Estimates, from a fitted model

For each compound: ML-estimated forbidden gap [electron-volts]; ML-estimated Young's modulus [GPa]
Gd4Ru(SeO)4 is 0.67 96
Li2.01Mn3Ni0.99O8 is 1.4 147
LiSb1.8As1.2PbS6 is 1.7 37.0
CaMgZnP2 is 1.9 109
Ge0.99Sn0.01P is 0.9 71
H3DyCl6 is 6.4 18.6
SI is 2.3 13.7
Ga2SiPbSe5.7S0.3 is 2.2 45.2